Surrogate-model predictions

When a complex of a Hf-on-In substitution and the vanadium interstitial in monoclinic indium gallium zinc oxide (InGaZnO₄) (P2/m) (modeled as an ordered alloy) is calculated with surrogate HSE06 hybrid DFT, the Eb (neutral defects, isolated defects minus complex) is 0.2 eV.
We ran ML-estimated HSE06 hybrid DFT on a nearest-neighbor As_Si–Ga_O pair in quartz (SiO₂) (P3₂21) (remark: shallow levels aren't counted) and found that its (4+/3+) defect level above the top of the valence band is 0.45 eV.
When a nearest-neighbor Zr_Ti–Fᵢ pair in anatase (TiO₂) is calculated with ML-estimated HSE06 hybrid DFT, the Eb (neutral defects, isolated defects minus complex) is 0.06 eV.
When Agᵢ migration in diamond-cubic C (+2 charge state) is calculated with ML-predicted r2SCAN meta-GGA, the migration barrier is 2.04 eV.
When a nearest-neighbor K_C–Niᵢ pair in 4H-SiC is calculated with ML-estimated HSE06 hybrid DFT, the Eb ((K_C-Niᵢ)• formed from K_C• + Niᵢ×, isolated defects minus complex) is 1.52 eV.
When a nearest-neighbor C_Al–Sr_Al pair in aluminum nitride (AlN) is calculated with ML-estimated HSE06 hybrid DFT (remark: shallow levels aren't counted), the acceptor ionization energy (0/−) is 4.45 eV.
When a nearest-neighbor Mg_Si–Zr_Si pair in beta-Si₃N₄ is calculated with estimated HSE06 hybrid DFT, the Eb (EF at the VBM, isolated defects minus complex) is 0.71 eV.
When P on O's site next to interstitial H in HfZrO4 (Pc) (an ordered alloy) is calculated with ML-HSE06 hybrid DFT (remark: shallow levels aren't counted), the (2+/0) defect level above the top of the valence band is 2.47 eV.
We ran surrogate HSE06 hybrid DFT on S on Si's site next to interstitial Cu in zinc-blende SiGe (F-43m) (an ordered alloy) (remark: shallow levels aren't counted) and found that its donor ionization energy (+/0) is 0.2 eV.
We ran ML-predicted r2SCAN meta-GGA on Cl migration by the vacancy mechanism in Au (Fm-3m) (fcc, on Au's site, paired with a vacancy of Au) and found that its migration barrier is 0.48 eV.
We ran estimated HSE06 hybrid DFT on a nearest-neighbor Mo_Ga–Gaᵢ pair in beta-Ga₂O₃ and found that its Eb ((Mo_Ga-Gaᵢ)•••• formed from Mo_Ga• + Gaᵢ•••, isolated defects minus complex) is -0.78 eV.
When a nearest-neighbor Al_Sc–Cl_O pair in cubic Sc₂O₃ is calculated with ML-estimated HSE06 hybrid DFT, the Eb ((Al_Sc-Cl_O)′ formed from Al_Sc× + Cl_O′, isolated defects minus complex) is 1.08 eV.
We ran ML-predicted r2SCAN meta-GGA on Feᵢ migration in zinc oxide (ZnO) (+1 charge state) and found that its migration barrier is 0.53 eV.
When Siᵢ migration in fluorite-type CaF₂ (+4 charge state) is calculated with ML-predicted r2SCAN meta-GGA, the migration barrier is 2.4 eV.
When Cu on Ga's site next to Sn on Ga's site in wurtzite GaN (P63mc) is calculated with ML-predicted HSE06 hybrid DFT, the Eb ((Cu_Ga-Sn_Ga)• formed from Cu_Ga× + Sn_Ga•, isolated defects minus complex) is 0.12 eV.
We ran ML-HSE06 hybrid DFT on a nearest-neighbor N_As–Y_Ga pair in gallium arsenide (GaAs) and found that its Eb (EF at the VBM, isolated defects minus complex) is 0.69 eV.